Estimated by a model fitted to DFT

Q: What does ML-r2SCAN+rVV10 give for Pd₇Se₄ (010) covered by Pt₃Te₄ (0001)?
A: The work of separation is 1.25 J m⁻².

Q: What does ML-r2SCAN+rVV10 give for PrMg (111) covered by SrTl (111)?
A: The work of separation is 2.05 J m⁻².